Estimates, from a fitted model

For each compound: ML-estimated enthalpy of formation from the elements [eV/atom]; ML-estimated thermal conductivity [W/(m K)]; ML-estimated bulk modulus K [GPa]; ML-estimated Debye temperature θ_D [K]
Au2TiSn: -0.37, 13.1, 128, 165
NaPrH4: -0.52, 3.11, 37.2, 375
Ca3Al2F12: -4.10, 3.82, 74, 493
GdRh3: -0.51, 21.5, 154, 259
GaFeGe: -0.14, 8.2, 114, 370
monoclinic Ru2I5 (C2/c): -0.22, 1.35, 18.5, 136
NaAl(Te2O5)2: -1.62, 1.29, 41.2, 295
tetragonal NaSn2Cl5 (P4_2/nbc): -1.34, 0.58, 18.4, 176
TiGe3Pb3O11: -1.91, 1.21, 77, 296
hexagonal Cl3GdO12 (P6_3/m): -0.73, 2.39, 35.1, 290
Cd2C: 0.58, 16.7, 94, 291
CaLa2O4: -3.57, 2.35, 100, 393
Ag2SiS3 (Cc): -0.50, 0.269, 54, 219
InFeS3: -0.64, 2.29, 48.7, 254
orthorhombic DySeF (Pnma): -3.13, 3.29, 70, 272
MoNi2: -0.08, 40.9, 235, 457
CoIF: -1.26, 2.51, 24.1, 181
AlN2: -0.80, 63, 267, 1191
Fe2Ti2O7: -2.57, 5.8, 197, 608
VH: -0.20, 42.9, 163, 630
CrCd4Ge3O13: -1.70, 2.20, 98, 350
CdHBrO: -1.17, 1.69, 40.1, 217
ClEu3O4: -3.31, 3.85, 105, 315
Fe3Zn2Rh2F24: -2.13, 2.04, 28.4, 292
Sr2FeSi2Cl15: -1.78, 0.94, 19.6, 203
FeAg2SnSe4: -0.31, 0.72, 48.0, 179
orthorhombic InNiSb3 (Pnma): -0.20, 19.3, 79, 222
FeBiO4: -1.24, 9.2, 166, 411
Ti0.95V0.05O2: -3.24, 5.7, 205, 709
Na3As11: -0.20, 1.36, 20.3, 194
CeTl2: -0.43, 6.7, 54, 151
WS3: -0.53, 8.4, 27.6, 212